A fitted model's guesses for materials that may not exist.

We ran ML-DFT-HSE06 on V6GeSe5 (space group C2/m) and found that its predicted bandgap is 0.67 eV.